Estimated by a model fitted to DFT

Compound & Method & Remark & Work of separation W_sep [J m-2] \\
\hline
cubic TiRu(110)/hexagonal C(0001) & ML-r2SCAN+rVV10 & - & 1.18 \\
cubic HoTe(100)/cubic HfO2(111) & ML-r2SCAN+rVV10 & this method failed a lab check: work of separation & 0.76 \\